Estimates, from a fitted model

For each compound: ML-estimated fundamental band gap [electron volts]; ML-estimated Debye temperature θ_D [K]; ML-estimated coefficient of thermal conductivity [W/(m K)]; ML-estimated bulk modulus [GPa]; ML-estimated formation enthalpy [eV/atom]
P2I3Pt4: 1.34, 140, 2.4, 43.0, -0.34
K2CuBr4: 1.70, 140, 1.0, 15.1, -1.4
Ba2SmTa0.96Sb0.04O6: 4.33, 380, 2.3, 147, -3.4
Ag2GeS2.9O0.1: 1.99, 210, 0.24, 52, -0.32
Bi4Pb7O13 (C2/m, monoclinic): 2.48, 170, 1.4, 30.8, -1.2
strontium thioaluminate: 4.96, 340, 2.3, 41.8, -1.7
Ca12Co3N11: 0.91, 440, 3.7, 85, -0.9
AlAgGeSe4: 2.22, 210, 0.71, 38.1, -0.57
Rb2MnRu2O7: 0.73, 260, 2.3, 47.3, -1.6
Cs3SbMo2O9: 3.49, 190, 1.0, 24.6, -2.1
CuInS1.37Se0.63: 1.30, 250, 3.7, 63, -0.58
RbCoPO4: 4.00, 340, 2.2, 42.1, -2.3
In0.53Ga0.37B0.1As: 0.79, 280, 3.7, 72, -0.26
BaAl2Se4: 4.19, 230, 1.4, 31.9, -1.6
Si16H8N2O2F2: 2.00, 380, 3.6, 30.5, -0.51
SrMg2Cl2: 2.66, 300, 25, 35.8, -1.6
Tb3Tm5Se12: 1.55, 230, 1.2, 68, -2.1
CdGa4As4S: 1.43, 300, 5.6, 72, -0.48
K3Ho3Lu5GaS15: 2.62, 250, 1.5, 54, -2.1
CaPdO2: 1.36, 420, 7.2, 119, -2.0
YbH2NO5: 3.93, 340, 2.2, 51, -1.6
GaP0.86Sb0.14: 1.85, 400, 18, 82, -0.45
N0.3C0.7: 3.33, 420, 31, 25.1, 0.33
Cs2AgNdCl6: 4.74, 170, 0.44, 25.9, -2.2
Cs2Li2TiSe4: 2.43, 170, 0.8, 17.7, -1.4
CaPr0.01La1.99S4: 2.69, 290, 1.4, 70, -2.5
Sr0.3Ca0.7Ga2S4: 3.60, 290, 1.6, 43.7, -1.4
Ga0.96Al0.04AsO4: 5.35, 330, 4.9, 38.6, -1.8
NaFeSb2O7: 2.55, 510, 5.4, 156, -1.7
K1.95Na0.05PdSe2: 1.48, 200, 1.5, 30.7, -1.0
LiFe(BrO3)4: 2.78, 280, 1.9, 34.2, -0.41
Ba0.94Sr0.06Cu2GeS4: 2.54, 300, 0.9, 63, -1.0